## cubic potassium chloride (KCl) in Fm-3m
ML-DFT-r2SCAN results
remark: without LO-TO splitting
highest optical phonon frequency at Γ: 146 cm-1

## orthorhombic Li2Hf2IrPtAlSn in I212121
ML-r2SCAN+rVV10 results
remark: without LO-TO splitting
highest optical phonon frequency at Γ: 442 cm-1

## triclinic VSi2P3Se2O12 in P1
ML-r2SCAN+U results
remark: without LO-TO splitting
highest optical phonon frequency at Γ: 1233 cm-1

## monoclinic Zr5WO13 in P21/c
ML-DFT-HSE06 results
remark: without LO-TO splitting
highest optical phonon frequency at Γ: 869 cm-1

## Sr3FeIr2O9 in P63/mmc
ML-r2SCAN+U results
remark: without LO-TO splitting
highest optical phonon frequency at Γ: 757 cm-1

## tetragonal La4Cu4O4TeS3 in P4mm
ML-DFT-r2SCAN results
remark: without LO-TO splitting
highest optical phonon frequency at Γ: 478 cm-1

## CaB2O4 in Cccm
ML-DFT-r2SCAN results
remark: without LO-TO splitting
highest optical phonon frequency at Γ: 1252 cm-1

## rhombohedral Ni6B3MoRh3O18 in R3m
ML-r2SCAN+U results
remark: without LO-TO splitting
highest optical phonon frequency at Γ: 1172 cm-1

## orthorhombic CdFeOP in Cmc21
ML-DFT-r2SCAN results
remark: without LO-TO splitting
highest optical phonon frequency at Γ: 572 cm-1

## monoclinic PmYHgAuS4 in P2/m
ML-HSEsol results
remark: without LO-TO splitting
highest optical phonon frequency at Γ: 363 cm-1

## fergusonite neodymium niobate
ML-DFT-r2SCAN results
remark: without LO-TO splitting
highest optical phonon frequency at Γ: 809 cm-1

## tetragonal Cr2WS6 in P42/mnm
ML-r2SCAN+U+rVV10 results
remark: without LO-TO splitting
highest optical phonon frequency at Γ: 442 cm-1

## monoclinic Ba4SbNTe in C2/c
ML-r2SCAN+rVV10 results
remark: without LO-TO splitting
highest optical phonon frequency at Γ: 363 cm-1

## MgRe2O8·H2O in P-1
ML-r2SCANh results
remark: without LO-TO splitting
highest optical phonon frequency at Γ: 3572 cm-1

## CrFeBe2 in P2/m
ML-DFT-r2SCAN results
remark: without LO-TO splitting
highest optical phonon frequency at Γ: 619 cm-1

## tetragonal NaBiCr2O8 in I-4m2
ML-DFT-r2SCAN results
remark: without LO-TO splitting
highest optical phonon frequency at Γ: 972 cm-1

## triclinic Sr2WN3 in P-1
ML-DFT-r2SCAN results
remark: without LO-TO splitting
highest optical phonon frequency at Γ: 910 cm-1

## orthorhombic C3H5KB2O5 in Pnnm
ML-r2SCAN+rVV10 results
remark: without LO-TO splitting
highest optical phonon frequency at Γ: 3213 cm-1

## orthorhombic PdAuF6 in Aem2
ML-DFT-r2SCAN results
remark: without LO-TO splitting
highest optical phonon frequency at Γ: 591 cm-1

## Hf3V3CrAg3MoO18 in C2/c
ML-DFT-r2SCAN results
remark: without LO-TO splitting
highest optical phonon frequency at Γ: 879 cm-1

## rhombohedral SrPbN2 in R-3m
ML-r2SCAN+rVV10 results
remark: without LO-TO splitting
highest optical phonon frequency at Γ: 528 cm-1

## Rb2GeTeO6 in R3
ML-DFT-r2SCAN results
remark: without LO-TO splitting
highest optical phonon frequency at Γ: 703 cm-1

## tetragonal BaCdO2 in I-42d
ML-r2SCANh results
remark: without LO-TO splitting
highest optical phonon frequency at Γ: 506 cm-1

## K3ReTeO8 in R3m
ML-DFT-r2SCAN results
remark: without LO-TO splitting
highest optical phonon frequency at Γ: 909 cm-1